Throughout this document, values are a machine-learned model's estimates of what the named functional would produce, not calculations or measurements. Some random noise has been added.

The value we adopt for the ML-estimated DFT (r2SCAN) interface segregation energy of one arsenic atom in place of a host Si atom at the boundary between SiGe (110) and a film of Ni2Si (remark: an idealized interface) is -0.6 eV.
With exchange and correlation described by ML-estimated DFT (r2SCAN), the segregation energy for the LaSn3/Si (110) heterointerface hosting a single bismuth atom replacing Si (remark: an idealized interface) is -2.29 eV.
The ML-estimated DFT (r2SCAN) functional places the best-site segregation energy (interface minus semiconductor interior) for a single zirconium interstitial at the junction of NiB and Ge (110) (remark: an idealized interface) at -3.3 eV.
This section concerns sulfur occupying one Si site at the TaN/Si (111) interface (remark: an idealized interface), whose segregation energy (dopant energy at the best interface site minus that inside the semiconductor) in ML-estimated DFT (r2SCAN) is -0.9 eV.
Entry for a single boron interstitial at the RhGa/Si (111) interface (remark: an idealized interface): ML-estimated DFT (r2SCAN) segregation energy (final minus initial energy as the dopant leaves the semiconductor interior for the best interface site) = -2.1 eV.
Entry for the cobalt interstitial at the Hf/Ge (110) interface (remark: an idealized interface): ML-estimated DFT (r2SCAN) interfacial segregation energy = -2.4 eV.
Result for an interstitial silver atom at the BaGe6/Si (110) interface (remark: an idealized interface), ML-estimated DFT (r2SCAN) level, bulk-to-interface segregation energy: about -2.60 eV.
This section concerns substitutional indium at the buried interface of Be-covered Ge (110) (remark: an idealized interface), whose dopant segregation energy (best interface site relative to the semiconductor interior, negative if the interface is preferred) in ML-estimated DFT (r2SCAN) is -0.9 eV.
Checked the ML-estimated DFT (r2SCAN) interface segregation energy (lowest-energy interface site minus semiconductor bulk site) for TiRu (relaxed from COD 1537946) on Si (100) with nitrogen substituting for Si at the interface (remark: an idealized interface) and got -2.21 eV.
In the case of the platinum interstitial at the junction of ScGe (CrB type) and Si (100) (remark: an idealized interface), the minimum segregation energy (interface minus semiconductor interior, at the most favourable site) from ML-estimated DFT (r2SCAN) is about -2.43 eV.
ML-estimated DFT (r2SCAN) energy of segregation (dopant at the optimal interface site minus dopant in the semiconductor) for selenium on the Ge sublattice at an interface site in the Pd/Ge (100) stack (remark: an idealized interface): about -2.45 eV.
As for a substitutional carbon atom at the junction of YTe (relaxed from COD 9008769) and Si (111) (remark: an idealized interface), the best-site segregation energy (interface minus semiconductor interior) with ML-estimated DFT (r2SCAN) comes out at -0.4 eV.
For one scandium atom in an interstitial position at the junction of NiGa (CsCl type) and Ge (100) (remark: an idealized interface), the ML-estimated DFT (r2SCAN) segregation energy (negative when the best interface site is more stable than a site inside the semiconductor) is -2.4 eV.
For the a-SiO2/Ge (100) interface with a single lithium interstitial (remark: an idealized interface; a learned potential made the glass), the interfacial dopant segregation energy expected from ML-estimated DFT (r2SCAN) is -3.00 eV.
Note on a single tellurium atom replacing Si at the Ga/Si (110) interface (remark: an idealized interface): interfacial dopant segregation energy with ML-estimated DFT (r2SCAN) is about -2.18 eV.
The ML-estimated DFT (r2SCAN) prediction for the bulk-to-interface transfer energy (dopant energy at the best interface site minus that in the semiconductor) of a substitutional nitrogen atom at the interface between YIn and Si (111) (remark: an idealized interface) is about -1.79 eV.
This section concerns HfRh (relaxed from COD 1522742) on Si (100) with an interstitial boron atom at the interface (remark: an idealized interface), whose interfacial segregation energy (energy at the preferred interface site, taking the semiconductor interior as zero) in ML-estimated DFT (r2SCAN) is -3.2 eV.
